ML estimates for materials that may not exist:

Crystal  Space group  Theory  Hole mass (along c) [m_e]
C8H12Br2N6O4  C2/c  ML-r2SCAN+rVV10  2.39
P4S10  P-1  ML-DFT-r2SCAN  2.65
Na2AuPSe4  I-4  ML-r2SCAN+rVV10  0.96
InYP2  R-3m  ML-r2SCAN+rVV10  0.269
SrInAlS4  Cmcm  ML-r2SCAN+rVV10  1.34
LaTi3In3Ru3O18  P-1  ML-DFT-r2SCAN  5.3
K2TiH6  P-62m  ML-DFT-r2SCAN  2.52
Sc12Bi8Se15S5Cl20  P-1  ML-DFT-r2SCAN  2.39
SbBaO4  I4_1md  ML-DFT-r2SCAN  6.0
KBaF3  Cmcm  ML-r2SCAN+rVV10  6.2
Mg2Al4SiSnN8  P-1  ML-r2SCAN+rVV10  2.20
Sr4TeSe2S  Imma  ML-r2SCAN+rVV10  1.03
TlKAl2Br8  R-3  ML-r2SCAN+rVV10  7.3
Rb2Hg3Br8  C2/m  ML-r2SCAN+rVV10  5.2
LaHO  P4_12_12  ML-DFT-r2SCAN  1.55
C2H8IOS  P2_1/c  ML-r2SCAN+rVV10  2.87
LiScZrS4  Imma  ML-DFT-r2SCAN  1.03
CsNaRe2O8  P-3m1  ML-DFT-r2SCAN  7.6
Cd7In9Ga7Te3S28  I-4  ML-DFT-r2SCAN  1.84
Zn2AuF5  C2/c  ML-DFT-r2SCAN  2.37
Cs3K2ZrCl3O15  P312  ML-DFT-r2SCAN  26.9
Sn4H7ClN2Na2O4S  Imma  ML-r2SCAN+rVV10  1.85
La3AsS3  C2/m  ML-DFT-r2SCAN  0.93
Y2O2Te  I4/mmm  ML-DFT-r2SCAN  4.1